Estimated by a model fitted to DFT

Calculations on a film of TaNi2(110) on ZrB2(10-11) with surrogate r2SCAN+rVV10 yield a W_sep of 4.3 J/m2.

Calculations on a film of Cu2GeTe3(010) on t-HfO2(100) with surrogate r2SCAN+rVV10 (remark: this method failed a lab check: work of separation) yield a W_sep of 0.5 J/m2.